# Surrogate-model predictions for materials that may not exist

At the ML-DFT-HSE06 level, Mn6MoO8 (Fm-3m) shows an estimated E_gap of 2.3 eV.

At the ML-DFT-HSE06 level, Bi4Te2SeSO2 (C2) shows an estimated E_gap of 0.9 eV.

According to ML-DFT-HSE06, Ca7Mn(O2)8 (P1) has an estimated E_gap of 3.0 eV.

At the ML-DFT-HSE06 level, Li2CaSiS4 (I-42m) shows an estimated E_gap of 3.7 eV.

At the ML-DFT-HSE06 level, Cs3Ca2F7 (cesium calcium fluoride) (P4/mmm) shows an estimated E_gap of 8.4 eV.

At the ML-DFT-HSE06 level, NiGa15Ta8O48 (nickel gallium tantalum oxide) (C2) shows an estimated E_gap of 2.1 eV.

At the ML-DFT-HSE06 level, Y2OS (P4/nmm) shows an estimated E_gap of 0.0 eV.

According to ML-HSE06+D3, TiSbSe (P2_13) has an estimated E_gap of 0.0 eV.

According to ML-HSE06+D3, Ca3GeSe3S (P2_1/c) has an estimated E_gap of 1.8 eV.

At the ML-DFT-HSE06 level, RbLiPtCl6 (rubidium lithium platinum chloride) (I23) shows an estimated E_gap of 3.4 eV.

According to ML-DFT-HSE06, ZnSb2 (zinc antimonide) (P4_32_12) has an estimated E_gap of 1.4 eV.

According to ML-DFT-HSE06, ordered HfSe0.5S1.5 (C2/m) has an estimated E_gap of 1.5 eV.

According to ML-HSE06+D3, Rb2LiAlN2 (rubidium lithium aluminum nitride) (Pmma) has an estimated E_gap of 2.4 eV.

At the ML-DFT-HSE06 level, BiRhO4 (bismuth rhodium oxide) (P-1) shows an estimated E_gap of 0.3 eV.

According to ML-DFT-HSE06, Li60Nb11PO60 (C2/m) has an estimated E_gap of 4.8 eV.

At the ML-DFT-HSE06 level, Sr6BiBRh2O12 (R-3c) shows an estimated E_gap of 3.1 eV.

At the ML-DFT-HSE06 level, TlCdBrCl2 (Cmcm) shows an estimated E_gap of 3.9 eV.

According to ML-DFT-HSE06, CsAu(NH3) (C2/c) has an estimated E_gap of 1.3 eV.

At the ML-DFT-HSE06 level, Pr5C2Cl9 (P-1) (remark: 4f levels left out) shows an estimated E_gap of 2.5 eV.

According to ML-DFT-HSE06, C6H9N3S (P-1) has an estimated E_gap of 3.9 eV.

According to ML-DFT-HSE06, La2Ru2PdB3 (Amm2) has an estimated E_gap of 0.0 eV.

According to ML-DD-r2SCANH with spin-orbit coupling, SbAsO5 (Ama2) has an estimated E_gap of 5.6 eV.

According to ML-DFT-HSE06, Sr4Fe3Mn7AlO24 (R3) has an estimated E_gap of 2.9 eV.

According to ML-DFT-HSE06, Co3(VO4)2·8H2O (C2/m) has an estimated E_gap of 3.6 eV.

According to ML-DFT-HSE06, ordered MgSe1.5S0.5 (Pm) has an estimated E_gap of 1.6 eV.

At the ML-DFT-HSE06 level, CsSnP (cesium tin phosphide) (P6_3mc) shows an estimated E_gap of 1.1 eV.

At the ML-DFT-HSE06 level, CsBi2VO6 (cesium bismuth vanadium oxide) (P2_1/m) shows an estimated E_gap of 3.9 eV.

According to ML-DFT-HSE06, Ba4Zn2B3C9O15N9 (P1) has an estimated E_gap of 5.9 eV.

According to ML-G0W0 with spin-orbit coupling, NiIn2SnP4 (nickel indium tin phosphide) (I-42m) has an estimated E_gap of 0.6 eV.

At the ML-DFT-HSE06 level, the Ca-Ag-Al compound Ca5Ag4Al (Cmm2) shows an estimated E_gap of 0.0 eV.

According to ML-DFT-HSE06, SrCu2Te2 (strontium copper telluride) (I4/mmm) has an estimated E_gap of 1.1 eV.

According to ML-G0W0 with spin-orbit coupling, Ra4ZrTi2PuO12 (R3m) has an estimated E_gap of 3.1 eV.